Predictions of a model fitted to DFT

Compound  Space group  Method  Longitudinal sound speed [km/s]
Bi4 Ir1 Rh1  P2/m  ML-r2SCAN+rVV10  3.3
HfFePdGa  F-43m  ML-r2SCAN  4.5
CoPt4Ga  P4/mmm  ML-r2SCAN  4.4
Co1 Cr2 Zn3  P4/mmm  ML-r2SCAN  5.1
Cu2PdAu2  C2/m  ML-r2SCAN  3.8
Al1 Au2 In3  P$\bar{4}$m2  ML-r2SCAN  3.5
As1 Ba3 Ir1 La1 O9  P6$_{3}$mc  ML-r2SCAN  4.8
Li1 Nd1 O4 Zr1  Pbcn  ML-r2SCAN  6.3
TiVW2C4  R-3m  ML-r2SCAN  7.8
CaAg2BiSb  P4/nmm  ML-r2SCAN+rVV10  3.3
Ag3 Cr6 Ge2 Sn1 Zn4  C2/m  ML-r2SCAN  4.4
Au2 Cl8 Pb1  I422  ML-r2SCAN+rVV10  2.5
F3 Mn1 Pt4  Cm  ML-r2SCAN  3.4
LuVS3  Pnma  ML-r2SCAN+U  5.2
Al2 Ta1 Zn1  P4/mmm  ML-r2SCAN  5.5
KIO2F2  Pca21  ML-r2SCAN  3.0